Output of a DFT surrogate for materials that may not exist (not first-principles results)

- yttrium scandium oxide (Y15ScO24) in No. 5: ML-DFT-r2SCAN single-crystal elastic constant C33 239 GPa